NiSi(001)/Ga2AsP(001) [zincblende (100)] Schottky contact | ML-r2SCAN+rVV10 with HSE06 band edges (remark: this method failed a lab check) | Schottky barrier Φp 0.7 eV
Ti5Si3(10-10)/B4C(010) Schottky contact | ML-r2SCAN+rVV10 with HSE06 band edges (remark: this method failed a lab check) | Schottky barrier Φp 1.7 eV
ZrGe2(010)/YPtSb(110) Schottky contact | ML-r2SCAN+rVV10 with HSE06 band edges (remark: this method failed a lab check) | Schottky barrier Φp -0.1 eV
Pd(111)/ThO2(110) Schottky contact | ML-r2SCAN+rVV10 with HSE06 band edges (remark: this method failed a lab check) | Schottky barrier Φp 2.6 eV
NiSb(10-11)/SrIn2O4(100) Schottky contact | ML-r2SCAN+rVV10 with HSE06 band edges (remark: this method failed a lab check) | Schottky barrier Φp 2.9 eV
Au(110)/SmS2(10-1) (C2/m) Schottky contact | ML-r2SCAN+rVV10 with HSE06 band edges (remark: this method failed a lab check; 4f levels left out) | Schottky barrier Φp 1.4 eV
TaN(10-10) (P-6m2)/TiO2(101) (P4_2/mnm) Schottky contact | ML-r2SCAN+rVV10 with HSE06 band edges (remark: this method failed a lab check) | Schottky barrier Φp 2.5 eV
P63/mmc Cr2AlC(0001) on P41212 SiO2(101) | ML-r2SCAN+rVV10 with HSE06 band edges (remark: this method failed a lab check) | Schottky barrier Φp 4.9 eV
P-6m2 TaN(11-20) on P21/c As2Se3(010), fit 2 | ML-r2SCAN+rVV10 with HSE06 band edges (remark: this method failed a lab check) | Schottky barrier Φp 0.7 eV
Pm-3m RuAl(110) on Pnma YCuS2(100), fit 2 | ML-r2SCAN+rVV10 with HSE06 band edges (remark: this method failed a lab check) | Schottky barrier Φp 1.7 eV
Ta2C(0001)/ZnCN2(110) Schottky contact | ML-r2SCAN+rVV10 with HSE06 band edges (remark: this method failed a lab check) | Schottky barrier Φp 2.6 eV
Cu(111)/CdO(100) Schottky contact | ML-r2SCAN+rVV10 with HSE06 band edges (remark: this method failed a lab check) | Schottky barrier Φp 1.8 eV